Estimates for ideal, clean interfaces

Compound & Method & Remark & Work of separation W$_{sep}$ [J/m2] \\
\hline
PrCd(100) covered by YB$_{12}$(111) & surrogate r²SCAN+rVV10 & - & 3.66 \\
BeO(10$\bar{1}$0) covered by ZrH$_2$(101) & surrogate r²SCAN+rVV10 & this method failed a lab check: work of separation & 0.89 \\